# Neural-network predictions for real and hypothetical materials

orthorhombic CHKN2 (monopotassium cyanamide) in P2_12_12_1
functional: ML-r2SCAN meta-GGA
mean lattice thermal conductivity with one isotope of each element at 300 K by the Boltzmann equation in r2SCAN: 1.06 W/(m K)

monoclinic FeTiSnO6 in P2_1/c
functional: ML-r2SCAN+U and HSE06
static dielectric constant: 33.4

cubic Ca5Pd6Sn6 in Im-3m
functional: ML-r2SCAN meta-GGA
predicted band gap: 0.00 eV

TiReP2 in P-3m1, (20-21) surface
functional: ML-r2SCAN meta-GGA
work function: 4.44 eV

monolayer MoS2 on NiTe2
functional: ML-r2SCAN+rVV10
unrelaxed work of separation: 0.30 J/m²

glassy Si27.9Ti5Y2.9O52.7N11.6
functional: ML-r2SCAN meta-GGA
remark: a learned potential made the glass
formation energy: -2.62 eV/atom

WGe2/GaN(0001) Schottky contact
functional: ML-r2SCAN meta-GGA
interface energy: 1.84 J/m²

rhombohedral Li8PuS6 in R-3
functional: ML-r2SCAN+rVV10
shear modulus: 26.2 GPa

glassy gallium-germanium-tellurium-sulfur (14 at.% Ga, 15 at.% Ge, 42 at.% Te and 29 at.% S)
functional: ML-HSE06 hybrid DFT
remark: a learned potential made the glass
predicted gap without tail states: 1.57 eV

triclinic TaAg3Br2F18 in P1
functional: ML-r2SCAN+rVV10
bulk modulus: 19.2 GPa

monoclinic Sr2O(CN2) in C2/c
functional: ML-r2SCAN meta-GGA
remark: without LO-TO splitting
highest zone-center phonon: 2141 cm-1

trigonal SrMnTeO6 in P312, (11-20)-oriented surface, from the bulk band edges
functional: ML-HSE06 hybrid DFT
ionization potential: 8.47 eV

glassy aluminum-tellurium (16 at.% Al and 84 at.% Te)
functional: ML-r2SCAN meta-GGA
remark: a learned potential made the glass
static dielectric constant: 27.1

crystalline NiZr/a-Al2O3 interface
functional: ML-r2SCAN meta-GGA
remark: a learned potential made the glass; this method failed a lab check
effective work function: 3.68 eV

monoclinic Ta3NbTi2O2N4 in Pm
functional: ML-r2SCAN meta-GGA
shear modulus: 181 GPa

Mg4Zn2Ge6N2O15 in P1
functional: ML-r2SCAN+rVV10
formation energy: -1.98 eV/atom